Surrogate-model predictions for possibly hypothetical materials.

We ran ML-r²SCAN+rVV10 on As4P2Zn (space group I41/amd, no. 141) and found that its enthalpy of formation is -0.02 eV/atom.
We ran ML-DFT-r2SCAN on the (21-31) face of Cu2YZn3 (space group P6/mmm, no. 191) and found that its work function φ is 3.94 eV.
When the (114) face of magnesium metavanadate (MgV2O6) (space group I41/amd, no. 141) is calculated with ML-r²SCAN+U+rVV10, the ionization potential is 8.35 eV.
When GdGe3Rh2Y3 (space group P21/m, no. 11) is calculated with ML-DFT-r2SCAN, the enthalpy of formation is -1.02 eV/atom.